Output of a DFT surrogate for real and hypothetical materials (not calculations).

Calculations on Na2(NH3)2P2 (C2/m) with ML-r2SCAN yield an enthalpy of formation of -0.4 eV/atom.
Calculations on a single tin impurity atom in Ag (Fm-3m) with ML-r2SCAN yield a heat of solution ΔH_sol from the pure element of 0.0 eV.
Calculations on amorphous Co78P17W5 with ML-r2SCAN (remark: a learned potential made the glass; the modulus is about 15% above a fully relaxed glass's) yield a Young's modulus (Y) of 169 GPa.
With ML-r²SCAN+rVV10, we obtain for the Pt (111)/CuGaSe2 (110) interface (remark: this method failed a lab check) a work of separation of 1.9 J/m^2.